Surrogate-model predictions

[ML-HSE06] 4H-SiC (space group P63mc), Mg on Si's site next to Si on C's site: binding energy Eb for Mg_Si[0] + Si_C[0] ⇌ (Mg_Si–Si_C)[0] (positive means attraction) = 1.42 eV
[estimated HSE06] AlN, Be at an interstitial site next to vanadium at an interstitial site: binding energy Eb for Be_i[+2] + vanadium_i[+1] ⇌ (Be_i–vanadium_i)[+3] (positive means attraction) = -0.58 eV
[surrogate r²SCAN] α-quartz SiO2 (space group P3221), Sr_i migration, q=+2: migration barrier = 0.38 eV
[ML-estimated HSE06] ZrO2 (space group P42/nmc), Si migration by the interstitial mechanism, tetragonal, charge -2: migration barrier = 1.34 eV